Formula  Theory  Remark  Result
junction between InₓGa₁₋ₓSb (x = 0.1875) and InₓAl₁₋ₓAs (x = 0.9375), pseudomorphic on InAs(001)  ML-HSE06 with spin–orbit coupling  this method failed a lab check  CBM of In₀.₉₃₇₅Al₀.₀₆₂₅As relative to In₀.₁₈₇₅Ga₀.₈₁₂₅Sb -0.7 eV
junction between InₓGa₁₋ₓAs (x = 0.875) and AlSb, pseudomorphic on InAs(110)  ML-HSE06 with spin–orbit coupling  this method failed a lab check  CBM of AlSb relative to In₀.₈₇₅Ga₀.₁₂₅As 1.4 eV
junction between Hg₀.₃₇₅Zn₀.₆₂₅S₀.₁₂₅Te₀.₈₇₅ and In₀.₁₂₅Al₀.₁₂₅Ga₀.₇₅Sb, pseudomorphic on In₀.₂₅Al₀.₇₅Sb(001)  ML-HSE06 with spin–orbit coupling  this method failed a lab check  CBM of In₀.₁₂₅Al₀.₁₂₅Ga₀.₇₅Sb relative to Hg₀.₃₇₅Zn₀.₆₂₅S₀.₁₂₅Te₀.₈₇₅ 0.1 eV
junction between AlₓGa₁₋ₓSb (x = 0.25) and AlAs₁₋ₓSbₓ (x = 0.875), pseudomorphic on Al₀.₇₅Ga₀.₂₅Sb(001)  ML-HSE06 with spin–orbit coupling  this method failed a lab check  CBM of AlAs₀.₁₂₅Sb₀.₈₇₅ relative to Al₀.₂₅Ga₀.₇₅Sb 0.2 eV
junction between InₓGa₁₋ₓSb (x = 0.5625) and HgₓMg₁₋ₓSe (x = 0.1875), pseudomorphic on AlAs₀.₃₁₂₅Sb₀.₆₈₇₅(001)  ML-HSE06 with spin–orbit coupling  this method failed a lab check  CBM of Hg₀.₁₈₇₅Mg₀.₈₁₂₅Se relative to In₀.₅₆₂₅Ga₀.₄₃₇₅Sb -0.1 eV
junction between ZnSe and InₓGa₁₋ₓAs (x = 0.25), pseudomorphic on ZnSe(001)  ML-HSE06 with spin–orbit coupling  this method failed a lab check  CBM of In₀.₂₅Ga₀.₇₅As relative to ZnSe -0.4 eV
junction between In₀.₂₅Ga₀.₇₅As₀.₁₈₇₅Sb₀.₈₁₂₅ and MgSe₁₋ₓTeₓ (x = 0.375), pseudomorphic on GaSb(001)  ML-HSE06 with spin–orbit coupling  this method failed a lab check  CBM of MgSe₀.₆₂₅Te₀.₃₇₅ relative to In₀.₂₅Ga₀.₇₅As₀.₁₈₇₅Sb₀.₈₁₂₅ 0.8 eV
junction between Al₀.₁₂₅Ga₀.₈₇₅As₀.₆₈₇₅Sb₀.₃₁₂₅ and In₀.₃₁₂₅Al₀.₅₆₂₅Ga₀.₁₂₅P, pseudomorphic on AlAs₀.₆₈₇₅Sb₀.₃₁₂₅(001)  ML-HSE06 with spin–orbit coupling  this method failed a lab check  CBM of In₀.₃₁₂₅Al₀.₅₆₂₅Ga₀.₁₂₅P relative to Al₀.₁₂₅Ga₀.₈₇₅As₀.₆₈₇₅Sb₀.₃₁₂₅ 0.0 eV
GaN/In0.25Al0.4375Ga0.3125N on ZnO(10−10)  ML-HSE06 with spin–orbit coupling  this method failed a lab check  CBM of In₀.₂₅Al₀.₄₃₇₅Ga₀.₃₁₂₅N relative to GaN -0.1 eV
In0.5Al0.5Sb/AlP0.1875Sb0.8125 on GaSb(001)  ML-HSE06 with spin–orbit coupling  this method failed a lab check  CBM of AlP₀.₁₈₇₅Sb₀.₈₁₂₅ relative to In₀.₅Al₀.₅Sb -0.2 eV
junction between Si₁₋ₓGeₓ (x = 0.71875) and Si₁₋ₓGeₓ (x = 0.28125), pseudomorphic on Si(110)  ML-HSE06 with spin–orbit coupling  this method failed a lab check  CBM of Si₀.₇₁₈₇₅Ge₀.₂₈₁₂₅ relative to Si₀.₂₈₁₂₅Ge₀.₇₁₈₇₅ -0.1 eV
junction between In₀.₆₂₅Al₀.₃₇₅As₀.₇₅Sb₀.₂₅ and In₀.₁₂₅Al₀.₈₇₅As₀.₄₃₇₅Sb₀.₅₆₂₅, pseudomorphic on GaSb(001)  ML-HSE06 with spin–orbit coupling  this method failed a lab check  CBM of In₀.₁₂₅Al₀.₈₇₅As₀.₄₃₇₅Sb₀.₅₆₂₅ relative to In₀.₆₂₅Al₀.₃₇₅As₀.₇₅Sb₀.₂₅ 0.7 eV
junction between Al₀.₅Ga₀.₅As₀.₄₃₇₅Sb₀.₅₆₂₅ and In₀.₄₃₇₅Al₀.₁₂₅Ga₀.₄₃₇₅As, pseudomorphic on In₀.₆₂₅Al₀.₃₇₅As(001)  ML-HSE06 with spin–orbit coupling  this method failed a lab check  CBM of In₀.₄₃₇₅Al₀.₁₂₅Ga₀.₄₃₇₅As relative to Al₀.₅Ga₀.₅As₀.₄₃₇₅Sb₀.₅₆₂₅ -0.8 eV
junction between Ge and Si₁₋ₓGeₓ (x = 0.5), pseudomorphic on GaAs(110)  ML-HSE06 with spin–orbit coupling  this method failed a lab check  CBM of Si₀.₅Ge₀.₅ relative to Ge -0.1 eV
junction between AlₓGa₁₋ₓSb (x = 0.0625) and Al₀.₅Ga₀.₅As₀.₄₃₇₅Sb₀.₅₆₂₅, pseudomorphic on InP(001)  ML-HSE06 with spin–orbit coupling  this method failed a lab check  CBM of Al₀.₅Ga₀.₅As₀.₄₃₇₅Sb₀.₅₆₂₅ relative to Al₀.₀₆₂₅Ga₀.₉₃₇₅Sb 0.1 eV
junction between In₀.₆₂₅Al₀.₃₇₅As₀.₃₁₂₅P₀.₆₈₇₅ and AlₓGa₁₋ₓAs (x = 0.5), pseudomorphic on InP(001)  ML-HSE06 with spin–orbit coupling  this method failed a lab check  CBM of Al₀.₅Ga₀.₅As relative to In₀.₆₂₅Al₀.₃₇₅As₀.₃₁₂₅P₀.₆₈₇₅ 0.1 eV
junction between CdTe and MgS₁₋ₓTeₓ (x = 0.9375), pseudomorphic on CdTe(001)  ML-HSE06 with spin–orbit coupling  this method failed a lab check  CBM of MgS₀.₀₆₂₅Te₀.₉₃₇₅ relative to CdTe 0.9 eV
Si0.8125Ge0.1875/GaAs0.5Sb0.5 on InP(001)  ML-HSE06 with spin–orbit coupling  this method failed a lab check  CBM of GaAs₀.₅Sb₀.₅ relative to Si₀.₈₁₂₅Ge₀.₁₈₇₅ 0.6 eV
junction between GaAs₁₋ₓSbₓ (x = 0.9375) and InₓGa₁₋ₓAs (x = 0.75), pseudomorphic on Al₀.₁₂₅Ga₀.₈₇₅Sb(110)  ML-HSE06 with spin–orbit coupling  this method failed a lab check  CBM of In₀.₇₅Ga₀.₂₅As relative to GaAs₀.₀₆₂₅Sb₀.₉₃₇₅ -0.9 eV
junction between MgS₁₋ₓSeₓ (x = 0.5) and In₀.₄₃₇₅Al₀.₁₂₅Ga₀.₄₃₇₅P, pseudomorphic on GaAs(001)  ML-HSE06 with spin–orbit coupling  this method failed a lab check  CBM of In₀.₄₃₇₅Al₀.₁₂₅Ga₀.₄₃₇₅P relative to MgS₀.₅Se₀.₅ -0.2 eV
junction between GaAs₁₋ₓPₓ (x = 0.625) and GaAs₁₋ₓPₓ (x = 0.875), pseudomorphic on GaAs(110)  ML-HSE06 with spin–orbit coupling  this method failed a lab check  CBM of GaAs₀.₁₂₅P₀.₈₇₅ relative to GaAs₀.₃₇₅P₀.₆₂₅ 0.0 eV
junction between Si₁₋ₓSnₓ (x = 0.0625) and Si₀.₀₆₂₅Ge₀.₈₄₃₇₅Sn₀.₀₉₃₇₅, pseudomorphic on GaAs₀.₅P₀.₅(110)  ML-HSE06 with spin–orbit coupling  this method failed a lab check  CBM of Si₀.₀₆₂₅Ge₀.₈₄₃₇₅Sn₀.₀₉₃₇₅ relative to Si₀.₉₃₇₅Sn₀.₀₆₂₅ 0.1 eV
junction between AlAs₁₋ₓPₓ (x = 0.9375) and Al₀.₂₅Ga₀.₇₅As₀.₃₇₅P₀.₆₂₅, pseudomorphic on GaAs(110)  ML-HSE06 with spin–orbit coupling  this method failed a lab check  CBM of Al₀.₂₅Ga₀.₇₅As₀.₃₇₅P₀.₆₂₅ relative to AlAs₀.₀₆₂₅P₀.₉₃₇₅ 0.4 eV
junction between InAs and MgSe, pseudomorphic on InP(001)  ML-HSE06 with spin–orbit coupling  this method failed a lab check  CBM of MgSe relative to InAs 1.2 eV